Crystal; Theory; Remark; Formation energy [eV/atom]
amorphous Sr0.71Si0.29O0.88N0.28; ML-r2SCAN; a learned potential made the glass; -2.53
amorphous Si0.77La0.23O1.69N0.13; ML-r2SCAN; a learned potential made the glass; -2.95
amorphous Al76Sc24 oxide; ML-r2SCAN; a learned potential made the glass; -3.25
amorphous Ga4Ge9As87 (at.%); ML-r²SCAN+D3; a learned potential made the glass; -0.05
amorphous Si13As20Te29S38 (at.%); ML-r²SCAN+D3; a learned potential made the glass; -0.19
amorphous Si0.75Mg0.14Y0.11O1.31N0.33; ML-r2SCAN; a learned potential made the glass; -2.58
amorphous SiO2–Sc2O3–TiO2 (62.9 mol% SiO2, 25.8 mol% Sc2O3, 11.3 mol% TiO2); ML-r2SCAN; a learned potential made the glass; -3.21
amorphous SiO2–SrO–La2O3 (83.1 mol% SiO2, 14.4 mol% SrO, 2.6 mol% La2O3); ML-r2SCAN; a learned potential made the glass; -3.02
amorphous Sb10Ge6S84; ML-r²SCAN+D3; a learned potential made the glass; -0.03
amorphous Si19Te81 (at.%); ML-r²SCAN+D3; a learned potential made the glass; 0.06
amorphous Si11Ge19S70; ML-r²SCAN+D3; a learned potential made the glass; -0.36
amorphous Ge14Sb19Te60S7 (at.%); ML-r²SCAN+D3; a learned potential made the glass; 0.00
amorphous Ge32P8Ga20Se34S6; ML-r²SCAN+D3; a learned potential made the glass; -0.26
amorphous Al69Y23Ti5Si3 oxide; ML-r2SCAN; a learned potential made the glass; -3.28
amorphous Si0.52Ta0.32Al0.16O1.04N0.69; ML-r2SCAN; a learned potential made the glass; -2.11
amorphous Al2O3–La2O3–Ta2O5–SiO2 (35.8 mol% Al2O3, 35.8 mol% La2O3, 11.9 mol% Ta2O5, 16.5 mol% SiO2); ML-r2SCAN; a learned potential made the glass; -3.37